Neural-network predictions for real and hypothetical materials:

ML-r²SCAN run on In3Sn/a-SiO2 gate stack (remark: a learned potential made the glass; this method failed a lab check) finished: effective work function of the metal on the dielectric = 4.02 eV
ML-r²SCAN run on crystalline Tc/a-HfO2 gate stack, interfacial oxygen 4.5 nm⁻² (remark: a learned potential made the glass; this method failed a lab check) finished: effective work function of the metal on the dielectric = 4.61 eV
ML-r²SCAN run on Nb3Y on amorphous ZrO2 (remark: a learned potential made the glass; this method failed a lab check) finished: effective work function of the metal on the dielectric = 3.62 eV
ML-r²SCAN run on crystalline Ni3Ti/a-Al2O3 gate stack (remark: a learned potential made the glass; this method failed a lab check) finished: effective work function of the metal on the dielectric = 4.25 eV
ML-r²SCAN run on largely disordered NiZr on amorphous HfO2 with 7 O/nm² between them (remark: a learned potential made the glass; this method failed a lab check) finished: effective work function of the metal on the dielectric = 3.73 eV
ML-r²SCAN run on Co3Ta on amorphous HfO2 with 4.5 O/nm² between them (remark: a learned potential made the glass; this method failed a lab check) finished: effective work function of the metal on the dielectric = 4.43 eV
ML-r²SCAN run on RuCa/a-Al2O3 gate stack (remark: a learned potential made the glass; this method failed a lab check) finished: effective work function of the metal on the dielectric = 3.30 eV
ML-r²SCAN run on NbW/a-HfO2 gate stack, interfacial oxygen 2 nm⁻² (remark: a learned potential made the glass; this method failed a lab check) finished: effective work function of the metal on the dielectric = 3.93 eV
ML-r²SCAN run on crystalline TaAlN2/a-HfO2 gate stack (remark: a learned potential made the glass; this method failed a lab check) finished: effective work function of the metal on the dielectric = 3.94 eV
ML-r²SCAN run on MgNi/a-HfO2 gate stack (remark: a learned potential made the glass; this method failed a lab check) finished: effective work function of the metal on the dielectric = 3.39 eV
ML-r²SCAN run on W3Co/a-ZrO2 gate stack, interfacial oxygen 2 nm⁻² (remark: a learned potential made the glass; this method failed a lab check) finished: effective work function of the metal on the dielectric = 4.18 eV
ML-r²SCAN run on Ni3Zn/a-Al2O3 gate stack (remark: a learned potential made the glass; this method failed a lab check) finished: effective work function of the metal on the dielectric = 4.21 eV
ML-r²SCAN run on largely disordered Be3Pt/a-SiO2 gate stack (remark: a learned potential made the glass; this method failed a lab check) finished: effective work function of the metal on the dielectric = 4.16 eV
ML-r²SCAN run on largely disordered BeW/a-HfO2 gate stack (remark: a learned potential made the glass; this method failed a lab check) finished: effective work function of the metal on the dielectric = 3.88 eV
ML-r²SCAN run on Mn/a-Al2O3 gate stack (remark: a learned potential made the glass; this method failed a lab check) finished: effective work function of the metal on the dielectric = 4.24 eV
ML-r²SCAN run on crystalline Nb3YC4/a-Al2O3 gate stack, interfacial oxygen 7 nm⁻² (remark: a learned potential made the glass; this method failed a lab check) finished: effective work function of the metal on the dielectric = 4.12 eV
ML-r²SCAN run on MgTa/a-SiO2 gate stack (remark: a learned potential made the glass; this method failed a lab check) finished: effective work function of the metal on the dielectric = 3.36 eV
ML-r²SCAN run on crystalline AlV/a-ZrO2 gate stack (remark: a learned potential made the glass; this method failed a lab check) finished: effective work function of the metal on the dielectric = 3.74 eV
ML-r²SCAN run on CdRu on amorphous SiO2 (remark: a learned potential made the glass; this method failed a lab check) finished: effective work function of the metal on the dielectric = 3.75 eV
ML-r²SCAN run on TiHf/a-ZrO2 gate stack (remark: a learned potential made the glass; this method failed a lab check) finished: effective work function of the metal on the dielectric = 3.73 eV
ML-r²SCAN run on crystalline ZrAlN2 on amorphous HfO2 (remark: a learned potential made the glass; this method failed a lab check) finished: effective work function of the metal on the dielectric = 3.41 eV
ML-r²SCAN run on AlRu/a-HfSiO4 gate stack (remark: a learned potential made the glass; this method failed a lab check) finished: effective work function of the metal on the dielectric = 4.14 eV
ML-r²SCAN run on Ag3Sr/a-Al2O3 gate stack (remark: a learned potential made the glass; this method failed a lab check) finished: effective work function of the metal on the dielectric = 3.36 eV
ML-r²SCAN run on largely disordered Pb3Ru/a-Al2O3 gate stack (remark: a learned potential made the glass; this method failed a lab check) finished: effective work function of the metal on the dielectric = 4.03 eV
ML-r²SCAN run on crystalline Zr3CdN4/a-ZrO2 gate stack, interfacial oxygen 7 nm⁻² (remark: a learned potential made the glass; this method failed a lab check) finished: effective work function of the metal on the dielectric = 4.41 eV
ML-r²SCAN run on WNb on amorphous ZrO2 (remark: a learned potential made the glass; this method failed a lab check) finished: effective work function of the metal on the dielectric = 3.94 eV
ML-r²SCAN run on Sr3Pd/a-HfSiO4 gate stack (remark: a learned potential made the glass; this method failed a lab check) finished: effective work function of the metal on the dielectric = 3.64 eV
ML-r²SCAN run on Ru3Ir/a-Al2O3 gate stack, interfacial oxygen 4.5 nm⁻² (remark: a learned potential made the glass; this method failed a lab check) finished: effective work function of the metal on the dielectric = 5.51 eV
ML-r²SCAN run on MoLa/a-ZrO2 gate stack (remark: a learned potential made the glass; this method failed a lab check) finished: effective work function of the metal on the dielectric = 3.57 eV
ML-r²SCAN run on Ru3Ti/a-SiO2 gate stack (remark: a learned potential made the glass; this method failed a lab check) finished: effective work function of the metal on the dielectric = 4.22 eV
ML-r²SCAN run on Al3Ti/a-HfSiO4 gate stack (remark: a learned potential made the glass; this method failed a lab check) finished: effective work function of the metal on the dielectric = 3.90 eV
ML-r²SCAN run on Cr3Ir on amorphous ZrO2 (remark: a learned potential made the glass; this method failed a lab check) finished: effective work function of the metal on the dielectric = 4.25 eV